Al(110)/ML SnO contact
functional: ML-r²SCAN+rVV10 with HSE06 band edges
remark: this method failed a lab check
electron Schottky barrier: 1.6 eV

Sb in R-3m, dilute Ni solute
functional: ML-r²SCAN+rVV10
solution energy referenced to the solute's elemental chemical potential: 1.0 eV

Si15As3Te28Se54 glass
functional: ML-r²SCAN+D3
remark: a learned potential made the glass
predicted bandgap without tail states: 1.4 eV

Na2BaPbS4 in I-42m
functional: ML-r²SCAN+rVV10
conduction-band effective mass: 0.5 m₀